Surrogate-model predictions

We ran ML-estimated DFT-HSE06 on the N-F pair (Nᵢ–F(N)) in wurtzite GaN in P6₃mc (remark: shallow levels aren't counted) and found that its transition level below conduction band (+1/-1) is 0.12 eV.

When the W-C pair (W(La)–C(La)) in hexagonal La₂O₃ is calculated with ML-DFT-HSE06 (remark: shallow levels aren't counted), the transition level below conduction band (-2/-3) is 1.19 eV.

When the P-Na pair (P(In)–Na(In)) in cubic In₂O₃ is calculated with estimated DFT-HSE06 (remark: shallow levels aren't counted), the transition level below conduction band (+1/0) is 1.99 eV.

When Re on Ga's site next to Y on Ga's site in beta-Ga2O3 in C2/m is calculated with ML-DFT-HSE06 (remark: shallow levels aren't counted), the transition level below conduction band (+2/+1) is 1.7 eV.

We ran ML-estimated DFT-HSE06 on the Cu-Cu pair (Cuᵢ–Cuᵢ) in α-quartz SiO₂ in P3₂21 (remark: shallow levels aren't counted) and found that its transition level below conduction band (+3/+2) is 6.88 eV.

We ran ML-estimated DFT-HSE06 on the W-Mn pair (W(Hf)–Mn(Hf)) in hafnon (HfSiO₄) (remark: shallow levels aren't counted) and found that its transition level below conduction band (+3/+2) is 6.82 eV.

We ran ML-estimated DFT-HSE06 on the O-C pair (Oᵢ–C(P)) in zinc-blende InP in F4̄3m (remark: shallow levels aren't counted) and found that its transition level below conduction band (+2/-1) is 1.25 eV.

When P on Hf's site next to P on Hf's site in monoclinic HfO2 in P21/c is calculated with surrogate DFT-HSE06 (remark: shallow levels aren't counted), the transition level below conduction band (0/-2) is 1.41 eV.